Properties predicted by machine learning.

hexagonal TiZn6Zr2 (space group P6/mmm, #191) by ML-r2SCAN meta-GGA → absorptive part ε2 of the interband dielectric function averaged from 800 to 2500 nm 26.4
film of Zr5Pb3 on Si(100), with F segregation by ML-r2SCAN with HSE06 band edges (remark: this method failed a lab check) → ΦBp 0.80 eV
tetragonal AuGa2LaNi (space group P4/nmm, #129) by ML-r2SCAN meta-GGA → largest intraband plasma frequency 4.95 eV
trigonal FeH6MgMn (space group P312, #149) by ML-r2SCAN meta-GGA → hole DOS effective mass 6.4 m₀
BaClF (space group P4/nmm) by ML-HSE06 hybrid DFT → predicted E_gap with SO coupling 6.91 eV
orthorhombic GeLiO2 (space group Pccn, #56) by ML-r2SCAN meta-GGA → largest phonon band gap 61 cm^-1
monoclinic Cu2O4Sn (space group P2/m, #10) by ML-r2SCAN+U → net magnetization 0.000 Bohr magnetons per atom
TlCd2P2SO6 (space group P1) by ML-r2SCAN+rVV10 and r2SCAN → hole polaron binding energy 197 meV
cubic Mg2O6ScTc (space group I-43m, #217) by ML-r2SCAN meta-GGA → amorphous limit of the lattice thermal conductivity 1.80 W m-1 K-1
triclinic AsBa2KO12Rb2W2 (space group P-1, #2) by ML-r2SCAN, of the electrons alone, at long wavelengths → birefringence δ 0.036
monoclinic hafnium triselenide (space group P2_1/m, #11) by ML-r2SCAN+rVV10 → energy separation ΔE to the next valence band 0.006 eV
monoclinic Pt5Ru2Sc5 (space group C2/m, #12) by ML-r2SCAN meta-GGA → rms band velocity at the Fermi level 3.80 ×10⁵ m/s
NiNbF6 (space group C2/m) by ML-r2SCAN meta-GGA → saturation magnetic polarisation Js 0.043 T
CeTeO5 (space group C2/c) by ML-r2SCAN meta-GGA → highest long-wavelength LO phonon frequency ωLO 835 cm^-1
C16H10MgCl2N10Se2 (space group P-1) by ML-r2SCAN+rVV10 shifted to the HSE06 gap → coefficient of direct absorption for 589 nm light 0.0 per μm
hexagonal AlC2SeTi4 (space group P-6m2, #187) by ML-r2SCAN meta-GGA → ρ0λ along the best axis 21.3 ×10⁻¹⁶ Ω m²